Machine-learning estimates, not calculations

| Compound | Space group | System | Theory | Remark | Result |
|---|---|---|---|---|---|
| InGaZnO4 | P2/m | As_In-Li_In pair, an ordered alloy | ML-estimated HSE06 | - | binding energy (attraction positive) for As_In(+2) + Li_In(-1) → As_In–Li_In(+1) 1.1 eV |
| zinc-blende ZnS | - | Ti_Zn-V_S pair | ML-estimated HSE06 | - | binding energy (positive if they attract) (Ti_Zn(0) + v_S(-1) → Ti_Zn–v_S(-1)) 1.22 eV |
| alpha-Al2O3 | R-3c | interstitial Li immediately neighbouring the N_i defect | ML-predicted HSE06 | shallow levels aren't counted | ε(+4/+3) referenced to the valence band edge 0.09 eV |
| anatase TiO2 | - | Ge on Ti's site next to Sn on Ti's site | ML-estimated HSE06 | - | binding energy associated with Ge_Ti(0) + Sn_Ti(0) → Ge_Ti–Sn_Ti(0) 0.02 eV |
| wurtzite GaN | - | tellurium on the nitrogen site next to an Y_Ga substitution | estimated HSE06 | - | charge-neutral pair binding energy -0.02 eV |
| BAs | F-43m | migration of interstitial Se, zinc-blende, charge 0 | ML-r2SCAN | - | hopping barrier for long-range diffusion 1.6 eV |
| HfZrO4 | Pc | Li at a Zr site next to a N_O substitution, an ordered alloy | estimated HSE06 | shallow levels aren't counted | depth of the -2/-4 level below the CBM 2.75 eV |
| A-type La2O3 | - | Ti on La's site next to Zr on La's site | ML-predicted HSE06 | - | binding energy (positive if they attract) (between neutral defects) 0.67 eV |
| zinc-blende AlAs | F-43m | Be at an interstitial site and an extra Cr atom between lattice sites side by side | ML-estimated HSE06 | - | complex binding energy, Be_i(+2) + Cr_i(0) → Be_i–Cr_i(+2) 0.6 eV |
| monoclinic ZrO2 | - | Te in place of one O atom next to a Ti_Zr substitution | estimated HSE06 | shallow levels aren't counted | transition level above valence band (+2/0) 1.98 eV |
| Si | Fd-3m | Se migration by the vacancy mechanism, diamond-cubic, on Si's site, paired with a vacancy of Si, charge -2 | ML-predicted HSE06 | - | activation energy for migration 1.53 eV |
| 3C-SiC | - | Be on Si's site next to F on C's site | surrogate HSE06 | shallow levels aren't counted | ε(0/-1) measured down from the conduction band edge 0.44 eV |
| molybdenite (MoS2) | P63/mmc | O_S-Sn_Mo complex | estimated HSE06 | - | binding energy (positive if they attract) (O_S(0) + Sn_Mo(0) → O_S–Sn_Mo(0)) 0.25 eV |
| HfO2 | Pca21 | nearest-neighbor pair of a F atom occupying an O site and an As atom occupying a Hf site | ML-estimated HSE06 | - | binding energy of the complex formed via As_Hf(-3) + F_O(-1) + 2 e⁻ → As_Hf–F_O(-6) 1.67 eV |
| cubic BN | - | W-on-B substitution and Zr substituting for B on neighbouring sites | surrogate HSE06 | - | energy lowering upon pairing, W_B(+3) + Zr_B(+1) → W_B–Zr_B(+4) -1.63 eV |
| GaAs | F-43m | 0 state of C_As–V_As pair, zinc-blende | estimated r2SCAN | - | energy barrier for diffusion (excluding formation) 2.59 eV |
| β-Ga2O3 | C2/m | interstitial Na in the first coordination shell of an interstitial Fe atom | ML-predicted HSE06 | - | pair binding energy (Fe_i(+1) + Na_i(+1) → Fe_i–Na_i(+2)) -0.31 eV |
| wurtzite AlN | - | complex of substitutional Ga on the Al sublattice and Mn replacing an Al atom | ML-estimated HSE06 | shallow levels aren't counted | 0/-1 level relative to the VBM 2.35 eV |
| zinc-blende InP | - | interstitial Te with charge 0 | estimated r2SCAN | - | kinetic barrier to long-range diffusion 0.92 eV |
| zinc-blende ZnTe | - | Hf on the Zn site paired with a Zn vacancy with charge 0 | ML-estimated r2SCAN | - | diffusion barrier 1.48 eV |
| fcc Al | - | vacancy-mediated Br_Al (V_Al partner) | ML-r2SCAN | - | migration enthalpy 0.97 eV |
| diamond | - | C-site Mo with an adjacent C vacancy in charge state 0 | estimated HSE06 | - | migration energy 8.13 eV |
| bulk 2H-WSe2 | - | F occupying one Se site as a nearest neighbour of Nb substituting for W | surrogate HSE06 | shallow levels aren't counted | transition level above valence band (0/-1) 1.33 eV |
| fcc Au | - | As_Au with a neighbouring V_Au | ML-predicted r2SCAN | - | long-range migration barrier 0.32 eV |